{"compound": "Sn(100) on Ta3N5(110) (pseudobrookite type)", "method": "ML-r2SCAN+rVV10 with HSE06 band edges", "φBn [eV]": 0.2}
{"compound": "NiAl(110) on SnO2(110) (rutile type)", "method": "ML-r2SCAN+rVV10 with HSE06 band edges", "φBn [eV]": -0.3}
{"compound": "Pd(001) on KCl(110) (rock salt type)", "method": "ML-r2SCAN+rVV10 with HSE06 band edges", "φBn [eV]": 2.8}
{"compound": "TiAl(101) on Sr-terminated SrSnO3(010) (orthorhombic perovskite type)", "method": "ML-r2SCAN+rVV10 with HSE06 band edges", "φBn [eV]": -0.2}
{"compound": "Sr(111) on ZnF2(110) (rutile type)", "method": "ML-r2SCAN+rVV10 with HSE06 band edges", "φBn [eV]": 0.4}
{"compound": "Zn(0001) on Zr-terminated SrZrO3(010) (orthorhombic perovskite type)", "method": "ML-r2SCAN+rVV10 with HSE06 band edges", "φBn [eV]": 1.9}
{"compound": "CuAu(101) on YVO4(100) (zircon structure)", "method": "ML-r2SCAN+rVV10 with HSE06 band edges", "φBn [eV]": 0.5}
{"compound": "Ni(111) on YAlO3(100) (orthorhombic perovskite type)", "method": "ML-r2SCAN+rVV10 with HSE06 band edges", "φBn [eV]": 3.4}